# Properties predicted by machine learning (not simulated directly)

According to ML-r²SCAN+rVV10, ML bismuth oxybromide/cobalt disilicide (110) has a work of adhesion W_adh for rigid separation of 0.29 J/m².